Learned estimates of DFT results for materials that may not exist:

ML-r2SCAN gives Rb2CuF6 (I4/mmm) an electron effective mass of 8.1 m_0. ML-r2SCAN+rVV10 with HSE06 band edges predicts that tetragonal germanium dioxide (100) on a tetragonal copper gallium diselenide (101) substrate has a valence band offset of GeO2 with respect to CuGaSe2 of -3.33 eV.